Estimated by a model fitted to DFT

| formula | theory | remark | work of separation W_sep [J m⁻²] |
|---|---|---|---|
| tetragonal Zr2Ni(110) on tetragonal MoSi2(110) | estimated r2SCAN+rVV10 | - | 3.83 |
| orthorhombic CaBr2(100) on cubic Na3OCl(100) | estimated r2SCAN+rVV10 | - | 1.05 |
| cubic Ag(111) on tetragonal Nb5Si3(110) | estimated r2SCAN+rVV10 | - | 2.73 |
| orthorhombic TiSi(210) on hexagonal WN(0001) | estimated r2SCAN+rVV10 | - | 4.82 |
| orthorhombic V3B4(001) on tetragonal CuAl2(101) | estimated r2SCAN+rVV10 | - | 4.04 |
| trigonal SrMg2As2(0001) on orthorhombic Ag3PS4(010) | estimated r2SCAN+rVV10 | - | 0.74 |
| cubic PtAs2(100) on tetragonal CdSnP2(100) | estimated r2SCAN+rVV10 | - | 1.26 |
| P6/mmm YSi2(10-10) on R-3m Al4C3(0001) | estimated r2SCAN+rVV10 | this method failed a lab check: work of separation | 1.07 |
| hexagonal WC(11-20) on cubic CoGa(110) | estimated r2SCAN+rVV10 | - | 3.89 |
| P3121 GeO2(10-10) on Pnma LaInO3(110) | estimated r2SCAN+rVV10 | - | 2.22 |
| P21/c MoO2(010) on Pm-3m MgPd(110) | estimated r2SCAN+rVV10 | - | 1.74 |
| tetragonal AgLaOS(102) on monoclinic MgWO4(110) | estimated r2SCAN+rVV10 | - | 0.8 |
| Sb(0001) on SrF2(110) (fluorite structure) | estimated r2SCAN+rVV10 | this method failed a lab check: a work of adhesion's change between two substrates | 0.22 |
| orthorhombic YSi(001) on orthorhombic Cu3Al(021) | estimated r2SCAN+rVV10 | - | 2.22 |
| P42/mnm SnO2(101) on R-3m KPrS2(10-14) | estimated r2SCAN+rVV10 | - | 0.94 |
| cubic TaRuSb(110) on cubic RbH(110) | estimated r2SCAN+rVV10 | - | 1.49 |
| trigonal PdTe2(0001) on tetragonal CuAu(001) | estimated r2SCAN+rVV10 | - | 1.98 |
| hexagonal Zr5Al3C(0001) on cubic Pt(111) | estimated r2SCAN+rVV10 | - | 5.1 |
| tetragonal Th2N2Te(101) on trigonal SrMg2Sb2(0001) | estimated r2SCAN+rVV10 | - | 0.89 |
| orthorhombic NiSi(011) on tetragonal TaNi2(001) | estimated r2SCAN+rVV10 | - | 4.09 |
| I4/mmm ZrAl3(101) on R-3m KPrTe2(0001) | estimated r2SCAN+rVV10 | this method failed a lab check: work of separation | 0.44 |
| hexagonal Mg(10-10) on tetragonal TiGa3(112) | estimated r2SCAN+rVV10 | - | 1.73 |
| Pbcn FeAl3Si2(001) on Im-3m Cr(100) | estimated r2SCAN+rVV10 | - | 3.68 |
| cubic YPt2(110) on cubic NdPdBi(110) | estimated r2SCAN+rVV10 | this method failed a lab check: work of separation | 2.35 |